film of InS(100) (Pnnm) on TiO2(100) (P42/mnm) by ML-r2SCAN+rVV10 with HSE06 band edges => hole barrier from InS into TiO2 1.37 eV
I4/mcm SrS2(100) on P63/mmc BaAgSb(10-12) by ML-r2SCAN+rVV10 with HSE06 band edges => hole barrier from SrS2 into BaAgSb -1.36 eV
film of InAs(110) (F-43m) on Bi2Te2S(0001) (R-3m) by ML-r2SCAN+rVV10 with HSE06 band edges => hole barrier from InAs into Bi2Te2S 0.45 eV
film of LaN(100) (Fm-3m) on CaIn2P2(0001) (P63/mmc), lattice match 2 by ML-r2SCAN+rVV10 with HSE06 band edges => hole barrier from LaN into CaIn2P2 -0.78 eV
film of Se(10-10) (P3121) on CaO(100) (Fm-3m) by ML-r2SCAN+rVV10 with HSE06 band edges => hole barrier from Se into CaO 0.80 eV
film of Sb2Se3(101) (Pnma) on BaMg2P2(10-11) (P-3m1) by ML-r2SCAN+rVV10 with HSE06 band edges => hole barrier from Sb2Se3 into BaMg2P2 -0.79 eV
film of Ga2O3(100) (C2/m) on SrO(100) (Fm-3m) by ML-r2SCAN+rVV10 with HSE06 band edges => hole barrier from Ga2O3 into SrO -1.42 eV
film of CoAl2O4(110) (Fd-3m) on MoSe2(0001) (P63/mmc) by ML-r2SCAN+rVV10 with HSE06 band edges => hole barrier from CoAl2O4 into MoSe2 -1.75 eV
Pnma Ca2SiO4(010) on I-42m Cu2ZnGeS4(001) by ML-r2SCAN+rVV10 with HSE06 band edges => hole barrier from Ca2SiO4 into Cu2ZnGeS4 -2.29 eV
film of TlErS2(0001) (R-3m) on GaSb(100) (F-43m), lattice match 2 by ML-r2SCAN+rVV10 with HSE06 band edges (remark: 4f levels left out) => hole barrier from TlErS2 into GaSb -0.44 eV
film of BaBr2(100) (Pnma) on ZnO(0001)B (P63mc), lattice match 2 by ML-r2SCAN+rVV10 with HSE06 band edges => hole barrier from BaBr2 into ZnO -0.11 eV
film of Si2N2O(100) (Cmc21) on KDyS2(10-14) (R-3m) by ML-r2SCAN+rVV10 with HSE06 band edges (remark: 4f levels left out) => hole barrier from Si2N2O into KDyS2 -1.89 eV